Within ML-r2SCAN meta-GGA, Ni6Al2Ga (space group P-1) is found to have a ρλ along the most favorable axis of 8.5 ×10⁻¹⁶ Ω m².

rhombohedral Rb4HgBi2 (space group R-3m, rhombohedral) was studied in ML-r2SCAN+rVV10, where its vibrational contribution to the free energy at 200 K equals -46.0 meV atom⁻¹.

Within ML-r2SCAN meta-GGA, Ba6Zn3Ge3As7N3 (space group Imm2) is found to have an arithmetic mean of the phonon frequencies of 173 cm⁻¹.

hexagonal AlRhO3 (space group P63/mmc, hexagonal) was studied in ML-r2SCAN meta-GGA, where its Frohlich constant for electrons equals 1.32.